Values estimated by a neural network for known or invented materials (not simulated directly)

Ba3SbO6 (R-3)
functional: ML-r2SCAN
volume-normalized absorption cross section of a small nanosphere in water (400–700 nm): 1.91 μm²/μm³